Estimates, from a fitted model

Columns: ML-estimated elastic modulus [GPa]; ML-estimated rigidity modulus [GPa]
Cr0.2Mo0.8N0.97 | 474 188
Ti0.1Ta0.9C | 523 224
Ca0.2Sr0.8Co1.92As2 | 98 39.3
Sr(HO)2 | 48.4 19.6
Mn6Co2Ge9 | 169 67
Ti0.85V0.15C | 466 195
Ta0.54Co0.06Fe0.24Al0.16 | 241 90
ZrCoAs | 237 93
BaGd2Al2O7 | 227 94
La1.96Pr0.04C2.946 | 112 43.2
Cu2PTe3 [P2_12_12_1] | 51 19.1
Ta0.43Ti0.36V0.21C0.94N0.06 | 494 208
FeMoP [Pnma] | 366 144
Y0.63Zr0.37O1.926 | 221 85
SiZnCoO4 | 145 56
KLiPdC2 | 50 19.0
Lu0.41Sc0.59MnSi | 175 71
Zr4TiN4O | 337 134
F7Fe6 | 85 32.4
InSi6 [R-3m] | 120 48.7
Ti1.056Mg1.839Ta0.084Mo0.021 | 90 35.8
TiVCN | 464 194
Ta0.33Mn0.335Al0.134Tl0.201 | 192 76
Rh5Ni3 | 288 111
La0.73Ho2.27NbO7 | 193 77
Sm2Hf2Se7 | 81 32.7
Ti2AlC0.69N0.31 | 280 118
Si4Se3 | 44.2 17.7
Dy6Hf2Cd3Ge8 | 136 54
W3Si | 413 163
YbMo2Al9 | 205 85